Estimated by a model fitted to DFT

| Compound | Theory | Remark | Work of separation [J/m²] |
|---|---|---|---|
| hexagonal Sr(10-10)/hexagonal Ru(10-11) stack | ML-estimated r2SCAN+rVV10 | - | 2.52 |
| cubic PdSb2(110)/cubic ErMg(110) stack | ML-estimated r2SCAN+rVV10 | - | 2.76 |
| cubic ScNi2(110)/cubic ThRh3(110) stack | ML-estimated r2SCAN+rVV10 | - | 4.47 |
| C2/m Gd3BiO3(100) on P-4m2 AlInP2(100) [zincblende (110)] | ML-estimated r2SCAN+rVV10 | - | 1.5 |
| cubic Ag(111)/cubic ZnGa2O4(111) stack | ML-estimated r2SCAN+rVV10 | this method failed a lab check: work of separation | 1.82 |
| cubic Pd(100)/orthorhombic In4Te3(010) stack | ML-estimated r2SCAN+rVV10 | this method failed a lab check: work of separation | 1.84 |
| I-4 Cu2ZnSnS4(100) on Fd-3m Si(100) | ML-estimated r2SCAN+rVV10 | - | 1.96 |
| P6/mmm ThNi2(0001) on Fm-3m ZrB12(111) | ML-estimated r2SCAN+rVV10 | - | 5.01 |
| rhombohedral RbHoSe2(10-14)/tetragonal OsAl2(110) stack | ML-estimated r2SCAN+rVV10 | - | 1.09 |
| tetragonal NbP(001)/monoclinic Ni3Sn4(100) stack | ML-estimated r2SCAN+rVV10 | - | 3.9 |
| P63/mmc PtSb(10-11) on Fm-3m Co2MnAl(110) | ML-estimated r2SCAN+rVV10 | - | 2.84 |
| P6/mmm HfB2(11-20) on Pm-3m PrHg(110) | ML-estimated r2SCAN+rVV10 | - | 2.63 |
| hexagonal YGa2(0001)/orthorhombic InS(101) stack | ML-estimated r2SCAN+rVV10 | this method failed a lab check: work of separation | 2.46 |
| cubic PrH2(111)/cubic Ca(111) stack | ML-estimated r2SCAN+rVV10 | - | 1.24 |
| tetragonal TiAl3(112)/orthorhombic AlGaN2(100) [wurtzite (11-20)] stack | ML-estimated r2SCAN+rVV10 | this method failed a lab check: work of separation | 2.65 |
| cubic Na(111)/orthorhombic K2PtS2(001) stack | ML-estimated r2SCAN+rVV10 | this method failed a lab check: work of separation | 0.5 |